Surrogate-model predictions

compound & method & remark & result \\
\hline
V$_{3}$Si(100) [Pm$\bar{3}$n]/InSb(100) [F$\bar{4}$3m] & ML-predicted r2SCAN+rVV10 & this method failed a lab check: work of separation & separation work 2.64 J/m2 \\
Nb(110) bonded to α-cristobalite-type SiO$_{2}$(101) & ML-predicted r2SCAN+rVV10 & this method failed a lab check: a work of adhesion's change between two substrates & ideal work of separation (W$_{sep}$) 0.7 J/m2 \\
Fm-3m HoTe(100) on P-4m2 InGaAs2(112) [zincblende (110)] & ML-predicted r2SCAN+rVV10 & this method failed a lab check: work of separation & separation work 0.88 J/m2 \\
ScB$_{12}$(111) [Fm$\bar{3}$m]/Mg$_{4}$Nb$_{2}$O$_{9}$(0001) [P$\bar{3}$c1] & ML-predicted r2SCAN+rVV10 & this method failed a lab check: work of separation & separation work 1.28 J/m2 \\
MgSe(100) [Fm$\bar{3}$m]/PbTiO$_{3}$(110) [Pm$\bar{3}$m] & ML-predicted r2SCAN+rVV10 & - & separation work 1.05 J/m2 \\
Nb$_{2}$GaC(0001) [P6$_{3}$/mmc]/CaHI(001) [P4/nmm] & ML-predicted r2SCAN+rVV10 & this method failed a lab check: work of separation & separation work 0.41 J/m2 \\
ScGe$_{2}$(010) [Cmcm]/Bi(0001) [R$\bar{3}$m] & ML-predicted r2SCAN+rVV10 & - & separation work 0.96 J/m2 \\
Ti$_{5}$Si$_{3}$(10$\bar{1}$1) [P6$_{3}$/mcm]/AlP(110) [F$\bar{4}$3m] & ML-predicted r2SCAN+rVV10 & this method failed a lab check: work of separation & separation work 2.19 J/m2 \\
MoB$_{2}$(01$\bar{1}$2) [R$\bar{3}$m]/NaHF$_{2}$(11$\bar{2}$0) [R$\bar{3}$m] & ML-predicted r2SCAN+rVV10 & this method failed a lab check: work of separation & separation work 0.94 J/m2 \\
Mg(0001) bonded to KMgF$_{3}$(110) & ML-predicted r2SCAN+rVV10 & this method failed a lab check: a work of adhesion's change between two substrates & ideal work of separation (W$_{sep}$) 0.53 J/m2 \\
Mo$_{5}$Si$_{3}$(101) [I4/mcm]/Pd(111) [Fm$\bar{3}$m] & ML-predicted r2SCAN+rVV10 & - & separation work 4.68 J/m2 \\
YPt$_{2}$(110) [Fd$\bar{3}$m]/Hf$_{3}$Si$_{2}$(100) [P4/mbm] & ML-predicted r2SCAN+rVV10 & - & separation work 3.85 J/m2 \\